Estimated by a model fitted to DFT

monoclinic hafnium(IV) oxide, nearest-neighbor Mo$_\text{Hf}$–F$_\text{i}$ pair by ML-estimated HSE → binding energy (positive if they attract) (Mo_Hf(+2) + F_i(-1) → Mo_Hf–F_i(+1)) 0.6 eV